Estimated by a model fitted to DFT

- monoclinic HfO2 (P21/c), complex of barium in place of one hafnium atom and a manganese atom at an interstitial site: ML-estimated HSE06 binding energy when E_F lies at mid-gap 1.39 eV
- diamond cubic Si, interstitial Fe atom in the first coordination shell of Pd substituting for Si: surrogate HSE06 energy gain upon Pd_Si(0) + Fe_i(0) → Pd_Si–Fe_i(0) 0.98 eV
- 4H-SiC, 1NN complex of one N atom in an interstitial position with Sc at a site normally held by Si: estimated HSE06 binding energy (positive if they attract) (Sc_Si(-1) + N_i(0) → Sc_Si–N_i(-1)) 0.58 eV